Machine-learning estimates, not calculations

| Compound | Functional | Remark | Work of separation [J/m²] |
|---|---|---|---|
| orthorhombic NiGe(001)/tetragonal HfO2(100) stack | ML-estimated r²SCAN+rVV10 | this method failed a lab check: work of separation | 1.49 |